Surrogate-model predictions

ML-estimated r2SCAN+rVV10 predicts that Rh(111) on Y-ended YB2(0001) (aluminium diboride structure) (remark: this method has passed no lab check, and failed one on pairs that react) has a work of separation of 4.29 J m-2.

ML-estimated r2SCAN+rVV10 gives Im-3m Ta(100) on Fm-3m KI(110) (remark: this method failed a lab check: work of separation) a work of separation of 0.52 J m-2.

ML-estimated r2SCAN+rVV10 gives Nb3Al2C(100) (P4132) on SiO2(001) (P41212) (remark: this method failed a lab check: work of separation) a work of separation of 2.67 J m-2.

ML-estimated r2SCAN+rVV10 gives Co2MnAl(111) (Fm-3m) on Ag2BaGeS4(100) (I-42m) (remark: this method failed a lab check: work of separation) a work of separation of 2.06 J m-2.

ML-estimated r2SCAN+rVV10 gives TiAl3(112) (I4/mmm) on NaHF2(11-20) (R-3m) (remark: this method failed a lab check: work of separation) a work of separation of 0.76 J m-2.

ML-estimated r2SCAN+rVV10 gives Im-3m Mo(110) on P6/mmm HfB2(0001) a work of separation of 5.41 J m-2.

ML-estimated r2SCAN+rVV10 gives Cu2ZnSiS4(010) (Pmn21) on Bi2Se3(0001) (R-3m) a work of separation of 0.27 J m-2.

ML-estimated r2SCAN+rVV10 predicts that BaSnO3(100) (Pm-3m) on Cu2HgSiTe4(001) (I-42m) has a work of separation of 1.03 J m-2.

ML-estimated r2SCAN+rVV10 gives NiSb(0001) (P63/mmc) on WC(11-20) (P-6m2) a work of separation of 4.29 J m-2.

ML-estimated r2SCAN+rVV10 predicts that P4/mbm Hf3Ge2(100) on Fm-3m TaC(100) has a work of separation of 2.91 J m-2.

ML-estimated r2SCAN+rVV10 predicts that ZnGa2O4(110) (Fd-3m) on AlInP2(112) (P-4m2) [zincblende (110)] has a work of separation of 1.71 J m-2.

ML-estimated r2SCAN+rVV10 predicts that MoO2(100) (P21/c) on TmAu(111) (Pm-3m) has a work of separation of 2.72 J m-2.

ML-estimated r2SCAN+rVV10 predicts that OsSi(100) (P213) on Ag2GeS3(100) (Cmc21) has a work of separation of 1.92 J m-2.

ML-estimated r2SCAN+rVV10 gives Pt2Si(100) (I4/mmm) on MgI2(01-11) (P-3m1) (remark: this method failed a lab check: work of separation) a work of separation of 0.73 J m-2.

ML-estimated r2SCAN+rVV10 gives Pd7Se4(010) (P21212) on CsN3(110) (I4/mcm) (remark: this method failed a lab check: work of separation) a work of separation of 0.23 J m-2.

ML-estimated r2SCAN+rVV10 gives ZrGeO4(112) (I41/a) on Ba2ZnAs2(010) (Ibam) a work of separation of 1.13 J m-2.

ML-estimated r2SCAN+rVV10 gives I4/mcm Cr5B3(001) on F-43m GaAs(100) (remark: this method failed a lab check: work of separation) a work of separation of 3.74 J m-2.

ML-estimated r2SCAN+rVV10 gives Pt2Te3(0001) (R-3m) on NiS(02-21) (R3m) a work of separation of 0.63 J m-2.

ML-estimated r2SCAN+rVV10 gives TaIr3(100) (Pm-3m) on Co2MnSi(110) (Fm-3m) a work of separation of 5.21 J m-2.

ML-estimated r2SCAN+rVV10 predicts that an Al3Sc(111) coating on Pt-terminated PtCoO2(0001) (remark: this method has passed no lab check, and failed one on pairs that react) has a work of separation of 5.89 J m-2.

ML-estimated r2SCAN+rVV10 predicts that YTaO4(010) (P2/c) on Li2S(111) (Fm-3m) has a work of separation of 0.74 J m-2.

ML-estimated r2SCAN+rVV10 gives RuP2(101) (Pnnm) on Cu2CdGeTe4(001) (I-42m) a work of separation of 1.38 J m-2.

ML-estimated r2SCAN+rVV10 predicts that PdGa(100) (P213) on MgAg(110) (Pm-3m) has a work of separation of 2.32 J m-2.

ML-estimated r2SCAN+rVV10 predicts that Fddd RuAl2(001) on R-3m Ba2NF(10-14) has a work of separation of 1.34 J m-2.